# Surrogate-model predictions for known or invented materials (not first-principles results)

[ML-r²SCAN+rVV10] Mg₃SiTeO₈ (space group R3̄, #148) (remark: without LO-TO splitting): highest zone-center phonon = 843 cm⁻¹
[ML-r²SCAN] BaGd₂IrO₆(O₂) (space group P2/m, #10) (remark: without LO-TO splitting): highest zone-center phonon = 772 cm⁻¹
[ML-r²SCAN] Lu₃YO₆ (space group Ia3̄, #206) (remark: without LO-TO splitting): highest zone-center phonon = 606 cm⁻¹
[ML-r²SCAN] La₃Co₄P₄ (space group Immm, #71) (remark: without LO-TO splitting): highest zone-center phonon = 357 cm⁻¹
[ML-r²SCAN] K₃AlF₆ (tripotassium hexafluoroaluminate) (space group P2₁/c, #14) (remark: without LO-TO splitting): highest zone-center phonon = 612 cm⁻¹
[ML-r²SCAN+U] NiCaGeO₄ (space group P1̄, #2) (remark: without LO-TO splitting): highest zone-center phonon = 808 cm⁻¹
[ML-r²SCANh] LiTiOF₃ (space group Ama2, #40) (remark: without LO-TO splitting): highest zone-center phonon = 830 cm⁻¹
[ML-r²SCAN] Ba₂ZnTeS₆ (space group Fm3̄m, #225) (remark: without LO-TO splitting): highest zone-center phonon = 352 cm⁻¹
[ML-r²SCAN] ordered CdSnSb₀.₅P₁.₅ (space group C2/c, #15) (remark: without LO-TO splitting): highest zone-center phonon = 333 cm⁻¹
[ML-r²SCAN] CuSiON (space group P-62m) (remark: without LO-TO splitting): highest zone-center phonon = 1077 cm⁻¹
[ML-r²SCAN] Mn₈AlGe₃Au₃ (space group Cm, #8) (remark: without LO-TO splitting): highest zone-center phonon = 272 cm⁻¹
[ML-r²SCAN+rVV10] Rb₂S₃ (dirubidium trisulfide) (space group Cmc2₁, #36) (remark: without LO-TO splitting): highest zone-center phonon = 467 cm⁻¹
[ML-r²SCAN] Ba₄ZnB₃AsF₁₆ (space group R32, #155) (remark: without LO-TO splitting): highest zone-center phonon = 1103 cm⁻¹
[ML-r²SCANh] AgNbSe₂ (space group I4̄2d, #122) (remark: without LO-TO splitting): highest zone-center phonon = 290 cm⁻¹
[ML-r²SCAN] Sr₄Al₃Zn₃Cu₃Pt₂ (space group Cmm2, #35) (remark: without LO-TO splitting): highest zone-center phonon = 285 cm⁻¹
[ML-HSE] K₂LiAsO₄ (space group Pbca, #61) (remark: without LO-TO splitting): highest zone-center phonon = 905 cm⁻¹
[ML-r²SCAN] Rb3GaO3 (space group C2/m) (remark: without LO-TO splitting): highest zone-center phonon = 638 cm⁻¹
[ML-HSEsol] Ba₂TiSiP₄ (space group F222, #22) (remark: without LO-TO splitting): highest zone-center phonon = 501 cm⁻¹
[ML-r²SCANh] LaAlO₃ (lanthanum aluminium oxide) (space group Cc, #9) (remark: without LO-TO splitting): highest zone-center phonon = 856 cm⁻¹
[ML-r²SCAN] SrCo₂PN (space group Cmcm, #63) (remark: without LO-TO splitting): highest zone-center phonon = 709 cm⁻¹
[ML-r²SCAN] La3HgGaS7 (space group P63) (remark: without LO-TO splitting): highest zone-center phonon = 382 cm⁻¹
[ML-r²SCAN] Zn₂ScNbO₆ (space group R3, #146) (remark: without LO-TO splitting): highest zone-center phonon = 781 cm⁻¹
[ML-r²SCAN+rVV10] BaAg2ZrSe4 (space group I222) (remark: without LO-TO splitting): highest zone-center phonon = 262 cm⁻¹
[ML-r²SCAN] Rh₅S₈ (space group C2/m, #12) (remark: without LO-TO splitting): highest zone-center phonon = 413 cm⁻¹